We used a machine-learned model to estimate what the named method would give for every value below; these are not calculations or measurements. Some random noise has been added.

Estimated pair binding energy (energy of the isolated neutral defects minus that of the neutral pair) for CaF2 (Fm-3m) with the Sr_Ca substitutional defect sitting right next to the Br_F substitutional defect (ML-estimated HSE06): 0.7 eV.
This section concerns the nearest-neighbour configuration of one Mo atom in an interstitial position and Pt at an interstitial site in HfSiO4, whose defect-pair binding energy (all species neutral, positive for attraction) in ML-estimated HSE06 is 1.72 eV.
For a single Co atom replacing Ge immediately neighbouring Mn at an interstitial site in GeO2 (P3121), the pair binding strength (energy by which the neutral pair lies below its separate neutral constituents) at the ML-estimated HSE06 level of theory is 5.73 eV.
The ML-estimated HSE06 value of the defect binding energy (pair and separate parts all uncharged, positive means bound) for the Na-on-W substitution as a nearest neighbour of a vacant Se site in monolayer WSe2 is about 1.4 eV.
Method: ML-estimated HSE06; property: pairwise binding energy; structure: the S interstitial and interstitial Ru in adjacent positions in the BeO (P63mc) lattice (remark: all defects neutral); value: 4.3 eV.
Within ML-estimated HSE06, the defect-pair binding energy (all species neutral, positive for attraction) for monolayer WSe2 with an adsorbed Fe atom sitting right next to an adsorbed Li atom comes to about 0.7 eV.
What does ML-estimated HSE06 give for the association energy (energy released on pairing, with all species neutral) of Sc at a site normally held by C next to the Zn interstitial in diamond? 6.9 eV.
Question: For the 1NN complex of a single O atom replacing Te with an interstitial O atom in zinc-blende CdTe, what is the binding energy (energy released when two neutral defects form a neutral pair) in ML-estimated HSE06? Answer: 0.3 eV.
When monolayer WS2 with Fe substituting for W sitting right next to an added Nb atom on top of the layer (remark: all defects neutral) is treated with ML-estimated HSE06, the pairwise binding energy is 3.0 eV.
The pair binding strength (energy by which the neutral pair lies below its separate neutral constituents) that ML-estimated HSE06 assigns to GaAs (F-43m) containing Sb at a site normally held by As and Sc on the Ga sublattice as nearest neighbours is -0.1 eV.
Going by ML-estimated HSE06, the pair binding energy (energy of the isolated neutral defects minus that of the neutral pair) for a defect pair in GaSb with the Nb_i defect next to the W_i defect should be 1.37 eV.
Turning to a complex of one Si atom in place of a host O atom and the Ag_i defect at nearest-neighbour separation in Y2O3 (Ia-3), the ML-estimated HSE06 binding energy (cost of moving the two defects far apart, all species neutral) amounts to about 3.9 eV.
Estimated pair stabilization energy (energy saved by combining two neutral defects into a neutral complex) for a single Pt atom replacing La and the Sr-on-La substitution in adjacent positions in the La2O3 (P-3m1) lattice (ML-estimated HSE06): about 0.2 eV.
What does ML-estimated HSE06 give for the binding energy (energy released when two neutral defects form a neutral pair) of Ti at a site normally held by Zn adjacent to a single Cl atom replacing O in ZnO? -1.3 eV.
For reference, the ML-estimated HSE06 neutral-state binding energy for the P_O substitutional defect immediately neighbouring S at an interstitial site in Hf0.5Zr0.5O2 in hafnia's polar orthorhombic form, with Hf and Zr in alternate (001) planes is 1.91 eV.
Method: ML-estimated HSE06; property: pair binding strength (energy by which the neutral pair lies below its separate neutral constituents); structure: interstitial Ni immediately neighbouring the Zr_Si substitutional defect in SiC (F-43m); value: 0.6 eV.
As for a vacancy left by a missing Te atom adjacent to interstitial Mo in zinc-blende CdTe, the pair binding energy (energy of the isolated neutral defects minus that of the neutral pair) with ML-estimated HSE06 comes out at 0.6 eV.
